| formula | symmetry | functional | direct absorption at 589 nm [per μm] |
|---|---|---|---|
| Si₁₀H₆F₂N₄ | P-1 | ML-r2SCAN+rVV10 shifted to the HSE06 gap | 0 |
| Sb24H16I2Cu2P2O2 | P-1 | ML-r2SCAN+rVV10 shifted to the HSE06 gap | 20 |
| BeSrCsSbP₂ | Pnma | ML-r2SCAN+rVV10 shifted to the HSE06 gap | 6 |
| CuLuPbS₃ | Cmcm | ML-r2SCAN shifted to the HSE06 gap | 0 |
| NpKAsPO₈ | P2₁ | ML-r2SCAN shifted to the HSE06 gap | 0 |
| MnHgSrO₄ | I4mm | ML-r2SCAN+U shifted to the HSE06 gap | 1 |
| ZnSbP₂F | P-1 | ML-r2SCAN+rVV10 shifted to the HSE06 gap | 7 |
| AlIrF₆ | R-3 | ML-r2SCAN shifted to the HSE06 gap | 0 |
| K2TlRh3Cl12 | R-3m | ML-r2SCAN shifted to the HSE06 gap | 0 |
| CsSmSiO4 | P21/m | ML-r2SCAN shifted to the HSE06 gap | 0 |
| RbRhSe₂O₈ | P-1 | ML-r2SCAN+U shifted to the HSE06 gap | 0 |
| H₂₇C₂₄N₁₀Cl₃O₁₂ | P-1 | ML-r2SCAN shifted to the HSE06 gap with spin–orbit coupling | 0 |